Machine-learning estimates, not calculations

{"compound": "monoclinic HfO2", "system": "interstitial Li atom and one Te atom in place of a host O atom on neighbouring sites", "method": "ML-predicted HSE06", "remark": "shallow levels aren't counted", "+7/+5 ionization level above the VBM [eV]": 0.68}
{"compound": "SiC", "space_group": "F-43m", "system": "interstitial iron diffusion, 3C, charge +3", "method": "ML-r2SCAN", "migration barrier [eV]": 2.9}
{"compound": "Si", "space_group": "Fd-3m", "system": "vacancy-mediated Ga diffusion, diamond-cubic, on Si's site, paired with a vacancy of Si, charge +1", "method": "estimated r2SCAN", "migration barrier [eV]": 1.4}